Surrogate-model predictions

Within ML-predicted HSE06, In on Si's site next to interstitial Fe in 4H-SiC (P63mc) (remark: shallow levels aren't counted) is found to have a (0/1−) charge transition level above the VBM of 2.67 eV.
A tin dopant on a silicon site complexed with a germanium dopant on a silicon site in β-Si3N4 (P6_3/m) was studied in ML-predicted HSE06 (remark: shallow levels aren't counted), where its (0/2−) charge transition level above the VBM equals 4.2 eV.
Within ML-predicted HSE06, a sulfur dopant on an oxygen site complexed with an aluminum dopant on a germanium site in α-quartz GeO2 (P3_121) (remark: shallow levels aren't counted) is found to have a (3+/1+) charge transition level above the VBM of 1.28 eV.
Within ML-estimated HSE06, an iron interstitial defect complexed with a niobium dopant on a silicon site in α-quartz SiO2 (remark: shallow levels aren't counted) is found to have a (2+/1+) charge transition level above the VBM of 2.55 eV.
A zirconium dopant on a hafnium site complexed with a phosphorus dopant on a hafnium site in monoclinic HfO2 (P2_1/c) was studied in ML-estimated HSE06 (remark: shallow levels aren't counted), where its (1−/3−) charge transition level above the VBM equals 5.04 eV.
Within ML-estimated HSE06, a silicon dopant on a lanthanum site complexed with an arsenic dopant on a lanthanum site in rhombohedral LaAlO3 (remark: shallow levels aren't counted) is found to have a (3−/4−) charge transition level above the VBM of 5.25 eV.
A vanadium interstitial defect complexed with an aluminum dopant on a zirconium site in monoclinic ZrO2 (P2_1/c) was studied in ML-predicted HSE06 (remark: shallow levels aren't counted), where its (1+/0) charge transition level above the VBM equals 3.54 eV.
A hydrogen interstitial defect complexed with a lanthanum dopant on an aluminum site in AlN was studied in surrogate HSE06 (remark: shallow levels aren't counted), where its (1+/1−) charge transition level above the VBM equals 3.5 eV.